These calculated values have been blurred a little, so none is exact

When Ti replacing a Hf atom beside a Sc atom occupying a Hf site in monoclinic HfO2 is calculated with approximate HSE06, the -2/-3 ionization level above the VBM is 5.81 eV.